# Properties predicted by machine learning

[ML-r²SCAN] Ag1 Na3 Pt1 S3 Si1 [Fdd2, no. 43]: vibrational free energy (298 K) = -23 meV/atom
[ML-r2SCAN+U] Ba2NiHfO6 [P21/c]: hole density of states mass = 7.6 m_e
[ML-r²SCAN] LaMgIn [P63/mmc]: least unscreened plasma energy over polarisations = 1.76 eV
[ML-r²SCAN] C13 La7 Ru4 Y1 Zr3 [F222, no. 22]: mean interband ε2 from 800 to 2500 nm = 24.4
[ML-r2SCAN+rVV10] As5 Ge2 Pt1 Sc1 [P-1, no. 2]: Young's modulus = 120 GPa
[ML-r²SCAN] Sr2AgSn4 [Amm2]: bulk over shear modulus = 1.96
[ML-r2SCAN+rVV10] ZnF2(101)/Sm(0001) stack, lattice match 2: shortest distance across = 2.22 Å
[ML-r²SCAN] Ba-Sr-Mg-Ag compound Ba5Sr2Mg16Ag2 [P2/m, no. 10]: volume = 32.7 Å³/atom
[ML-r2SCAN+rVV10 shifted to the HSE06 gap] Ge1 Rb2 Te4 Th1 [P2/m, no. 10]: birefringence at 589 nm = 0.80
[ML-r2SCAN+rVV10 shifted to the HSE06 gap] sodium neptunium telluride Na2NpTe3 [Ibam, no. 72]: birefringence at long wavelengths = 0.30
[ML-r2SCAN+U] francium cesium nickel fluoride FrCsNi2F10 [P-1, no. 2]: electron density of states mass = 10.9 m_e
[ML-r²SCAN] Y2NiPt3Ga2 [P3m1]: sunlight absorbed by an opaque piece = 37.5 %
[ML-r²SCAN] calcium gold phosphide CaAu6P2 [P4/mmm, no. 123]: elastic constant (C33) = 138 GPa
[ML-r²SCAN] Ge2 In1 Y1 [P21/m, no. 11]: permittivity at 633 nm (ε1) = 0.2
[ML-r²SCAN] Hf-Zr-Ta-Ga compound Hf2ZrTaGa8 [R3m, no. 160]: longitudinal sound speed = 4.90 km/s
[ML-r²SCAN] Ag-Al compound AgAl5 [P-3m1, no. 164]: reflectance (450 nm) = 85.4 %
[ML-HSE] AgSbS2 (silver antimony sulfide) [I-42d, no. 122], Sb_S (remark: further charges may be stable): transition level below conduction band (0/-1) = 1.05 eV
[ML-r2SCAN shifted to the HSE06 gap] C1 In1 S1 Y1 [P63mc, no. 186]: birefringence at 589 nm = 0.33
[ML-r2SCAN+rVV10] glassy Zn28.3Al12.8Ga4.6O54.3 (remark: a learned potential made the glass): mean bond length = 1.915 Å
[ML-r²SCAN] ordered MnSi0.5Ge0.5 [P21/m, no. 11]: size of the spin polarisation at Fermi level = 11.1 %
[ML-r²SCAN] Cs1 Ge2 N3 [Cmc21, no. 36]: largest longitudinal e = 0.21 C/m²
[ML-r²SCAN] Cs5Zr2Ti3Cu5Se15 [Cmcm]: distance to the next conduction band = 0.00 eV
[ML-r²SCAN] La-Sc-Ir-Au compound La3Sc3IrAu2 [P-62m, no. 189]: elastic constant (C44) = 17.9 GPa
[ML-r2SCAN+U shifted to the HSE06 gap] Al5 B1 Ba1 Nd3 O15 [P1, no. 1]: onset of direct absorption at 10 per μm = 2.05 eV
[ML-r2SCAN+rVV10 and r2SCAN] lanthanum aluminum sulfide La3AlS6 [Cmc21, no. 36]: hole Frohlich coupling = 2.40
[ML-r²SCAN] titanium copper antimonide Ti5CuSb3 [P63/mcm, no. 193]: absorption of a small sphere in water (400 to 700 nm) = 15.5 μm²/μm³
[ML-r2SCAN+rVV10] Al1 K1 P2 Se7 [C2, no. 5]: electron density of states mass = 1.23 m_e
[ML-r²SCAN] CaGaZn2 [P4/mmm]: resistivity times mean free path = 11.3 ×10⁻¹⁶ Ω m²
[ML-r2SCAN+rVV10] Cu2CoGeS4 (copper cobalt germanium sulfide) [I-42m, no. 121]: cohesive energy = 4.12 eV/atom
[ML-r²SCAN] Y-Sc-Zr compound YSc6Zr [P-6m2, no. 187]: states at the Fermi level = 1.04 per eV per atom
[ML-r²SCAN] scandium zirconium yttrium boride ScZrYB6 [Pmma, no. 51]: density = 4.96 g/cm³
[ML-r2SCAN+rVV10 shifted to the HSE06 gap] cesium erbium mercury telluride CsErHgTe3 [Cmcm, no. 63]: refractive index at long wavelengths = 2.69